Estimated by a model fitted to DFT

estimated HSE06 run on 4H-SiC, Pd on Si's site next to a vacancy of Si (remark: shallow levels aren't counted) finished: ε(0/-1) measured down from the conduction band edge = 1.92 eV
ML-HSE06 run on monoclinic ZrO2 in P21/c, carbon atom occupying a zirconium site paired with calcium substituting for zirconium (remark: shallow levels aren't counted) finished: energy of the -4/-6 transition below the conduction band bottom = 0.03 eV